Estimates for ideal, clean interfaces

With ML-r2SCAN+rVV10, we obtain for YH2(110) [Fm-3m] on LaMg2(110) [Fd-3m] an interfacial work of separation of 1.85 J m⁻².
Calculations on MoGe2(001) [Pnma] on CaMg2Bi2(0001) [P-3m1] with ML-r2SCAN+rVV10 (remark: this method failed a lab check: work of separation) yield an interfacial work of separation of 1.54 J m⁻².
Calculations on Ta2Ni(110) [I4/mcm] on PbS(110) [Fm-3m] with ML-r2SCAN+rVV10 (remark: this method failed a lab check: work of separation) yield an interfacial work of separation of 2.71 J m⁻².
With ML-r2SCAN+rVV10, we obtain for Tl(0001) [P6_3/mmc] on Hf5Ge3(10-11) [P6_3/mcm] an interfacial work of separation of 1.78 J m⁻².
Calculations on TaMoN(001) [P4/nmm] on Ti4O5(100) [I4/m] with ML-r2SCAN+rVV10 yield an interfacial work of separation of 1.93 J m⁻².
Calculations on FeRh(110) [Pm-3m] on Sn(100) [I4_1/amd] with ML-r2SCAN+rVV10 yield an interfacial work of separation of 2.54 J m⁻².
Calculations on R-3m Bi3Se4(0001) on F-43m SiC(110) with ML-r2SCAN+rVV10 (remark: this method failed a lab check: work of separation) yield an interfacial work of separation of 1.41 J m⁻².
With ML-r2SCAN+rVV10, we obtain for ZnSe(110) [F-43m] on Ga2AsP(100) [P-4m2] [zincblende (110)] an interfacial work of separation of 1.52 J m⁻².
With ML-r2SCAN+rVV10, we obtain for Fm-3m BaTe(100) on P21/c TaON(100) an interfacial work of separation of 1.02 J m⁻².
With ML-r2SCAN+rVV10, we obtain for CsCl(110) [Pm-3m] on FeSe2(101) [Pnnm] an interfacial work of separation of 0.27 J m⁻².
Calculations on TaMoN(001) [P4/nmm] on Ag(100) [Fm-3m] with ML-r2SCAN+rVV10 yield an interfacial work of separation of 1.58 J m⁻².
With ML-r2SCAN+rVV10, we obtain for Cr3C(001) [Pnma] on Th(100) [Fm-3m] an interfacial work of separation of 3.45 J m⁻².
With ML-r2SCAN+rVV10, we obtain for AgAlO2(10-10) [P6_3/mmc] on InAs(110) [F-43m] an interfacial work of separation of 0.75 J m⁻².
With ML-r2SCAN+rVV10, we obtain for Cmcm CaTi2O4(001) on I-42m NiSi3P4(102) (remark: this method failed a lab check: work of separation) an interfacial work of separation of 1.58 J m⁻².
With ML-r2SCAN+rVV10, we obtain for Nb5Si3(110) [I4/mcm] on Ag(111) [Fm-3m] an interfacial work of separation of 2.71 J m⁻².
With ML-r2SCAN+rVV10, we obtain for V3S(101) [I-42m] on BeS(110) [F-43m] (remark: this method failed a lab check: work of separation) an interfacial work of separation of 1.4 J m⁻².